ML-PBEsol with spin–orbit coupling gives Ca2RhPt2 (space group Immm, orthorhombic) an electron-phonon resistivity at 300 K of 17 μΩ·cm.

ML-r2SCAN predicts that Sc2IrPd (space group P4/mmm) has an electron-phonon resistivity at 300 K of 9 μΩ·cm.

ML-r2SCAN gives Ga2PdPtSe2 (space group P31c, trigonal) an electron-phonon resistivity at 300 K of 40 μΩ·cm.

ML-r2SCAN gives CaMg2Pd (space group Cmcm, orthorhombic) an electron-phonon resistivity at 300 K of 13 μΩ·cm.

ML-PBEsol gives AlZn2 (space group P63/mmc, hexagonal) an electron-phonon resistivity at 300 K of 8 μΩ·cm.

ML-r2SCAN predicts that CaMg4Pt2 (space group Pbam, orthorhombic) has an electron-phonon resistivity at 300 K of 13 μΩ·cm.

ML-r2SCAN gives Au7Mo (space group Im-3m) an electron-phonon resistivity at 300 K of 20 μΩ·cm.

ML-PBEsol predicts that PdAl (space group Pm-3m, cubic) has an electron-phonon resistivity at 300 K of 7 μΩ·cm.

ML-r2SCAN predicts that Hf6Sc12TaSi3Os24Rh2 (space group P4/mmm) has an electron-phonon resistivity at 300 K of 7 μΩ·cm.

ML-r2SCAN predicts that NdNp3Al12Pt4 (space group Pm-3m) has an electron-phonon resistivity at 300 K of 46 μΩ·cm.

ML-r2SCAN predicts that NbZn4Ga5Sn2Au2 (space group Cmc21, orthorhombic) has an electron-phonon resistivity at 300 K of 46 μΩ·cm.

ML-r2SCAN predicts that Ta3Pt2Y3 (space group Pmmm) has an electron-phonon resistivity at 300 K of 53 μΩ·cm.

ML-r2SCAN gives Ho2Pd3Au (space group R-3m, rhombohedral) an electron-phonon resistivity at 300 K of 25 μΩ·cm.

ML-r2SCAN gives Ta7Si (space group I4/mmm) an electron-phonon resistivity at 300 K of 65 μΩ·cm.

ML-r2SCAN predicts that DyRh2Si2 (space group I4/mmm, tetragonal) has an electron-phonon resistivity at 300 K of 18 μΩ·cm.

ML-r2SCAN predicts that LiZr3AlC4 (space group R3m, rhombohedral) has an electron-phonon resistivity at 300 K of 62 μΩ·cm.

ML-r2SCAN predicts that TaV10B6O4 (space group R-3, rhombohedral) has an electron-phonon resistivity at 300 K of 61 μΩ·cm.

ML-PBEsol with spin–orbit coupling gives divanadium nitride (V2N) (space group P-3m1, trigonal) an electron-phonon resistivity at 300 K of 20 μΩ·cm.

ML-PBEsol gives HfNi2Si2 (space group I4/mmm, tetragonal) an electron-phonon resistivity at 300 K of 12 μΩ·cm.

ML-r2SCAN predicts that LaYSiSe (space group Pm, monoclinic) has an electron-phonon resistivity at 300 K of 45 μΩ·cm.

ML-r2SCAN predicts that Al8ZnIn3Co8Cu3Ni (space group Cmmm, orthorhombic) has an electron-phonon resistivity at 300 K of 10 μΩ·cm.

ML-r2SCAN predicts that Dy2ZnCu3Si4 (space group P-4m2, tetragonal) has an electron-phonon resistivity at 300 K of 15 μΩ·cm.

ML-r2SCAN predicts that Sc3Zr2Al3 (space group Immm, orthorhombic) has an electron-phonon resistivity at 300 K of 49 μΩ·cm.

ML-r2SCAN gives Ta14Nb2PSe7 (space group P4/nmm, tetragonal) an electron-phonon resistivity at 300 K of 53 μΩ·cm.